Rough figures, taken from calculations and perturbed at random.

According to approximate r2SCAN+rVV10 with HSE06 band edges, the valence-band edge of SiC above that of Cu2ZnGeS4 for 4H SiC(11-20) on I-42m Cu2ZnGeS4(001) equals about -0.37 eV.
The value we adopt for the approximate r2SCAN+rVV10 with HSE06 band edges valence-band edge of Sb2TeSe2 above that of SrO2 of R3m Sb2TeSe2(0001) on I4/mmm SrO2(001) is about 0.86 eV.
Using approximate r2SCAN+rVV10 with HSE06 band edges, we find that the valence-band edge of Ga2O3 above that of ZnSiAs2 for the monoclinic Ga2O3(100)/tetragonal ZnSiAs2(101) heterointerface is -2.72 eV.
For Cm B4C(010) on F-43m ScPtSb(110), the valence-band edge of B4C above that of ScPtSb at the approximate r2SCAN+rVV10 with HSE06 band edges level of theory is -1.55 eV.
For the tetragonal MgH2(110)/cubic CdTe(110) heterointerface, the valence-band edge of MgH2 above that of CdTe expected from approximate r2SCAN+rVV10 with HSE06 band edges is about -1.62 eV.
Going by approximate r2SCAN+rVV10 with HSE06 band edges, the valence-band edge of La4Ti3O12 above that of TiO2 for the rhombohedral La4Ti3O12(10-14)/TiO2(112) [I41/amd] heterointerface should be about -0.29 eV.
Modelling the tetragonal RuIn3(001)/HfO2(100) [Pca21] heterointerface with approximate r2SCAN+rVV10 with HSE06 band edges, one finds that the valence-band edge of RuIn3 above that of HfO2 is 4.4 eV.
Our approximate r2SCAN+rVV10 with HSE06 band edges estimate of the valence-band edge of MgPdF6 above that of AlPO4 for the rhombohedral MgPdF6(01-12)/trigonal AlPO4(10-10) heterointerface is 0.5 eV.
The predicted valence-band edge of Al2TiO5 above that of InSe for Cmcm Al2TiO5(010) on R3m InSe(0001), using approximate r2SCAN+rVV10 with HSE06 band edges, is -3.63 eV.
For the cubic GaSb(111)A/rhombohedral Bi2Te2Se(0001) heterointerface, approximate r2SCAN+rVV10 with HSE06 band edges gives the valence-band edge of GaSb above that of Bi2Te2Se as about 1.21 eV.
The entry for the cubic La2Zr2O7(110)/trigonal Te(10-10) heterointerface records the approximate r2SCAN+rVV10 with HSE06 band edges valence-band edge of La2Zr2O7 above that of Te as -1.9 eV.
Within the approximate r2SCAN+rVV10 with HSE06 band edges approximation, the valence-band edge of Ba2ZnN2 above that of Ba2ZnSb2 for the tetragonal Ba2ZnN2(110)/orthorhombic Ba2ZnSb2(110) heterointerface takes the value about -0.92 eV.
For the cubic Ca3SnO(100)/orthorhombic GeSe(100) heterointerface, approximate r2SCAN+rVV10 with HSE06 band edges gives the valence-band edge of Ca3SnO above that of GeSe as 2.2 eV.
